Ti$_{3}$Pd (P-6m2) was studied in ML-r2SCAN meta-GGA, where its estimated band-gap energy equals 0.00 eV.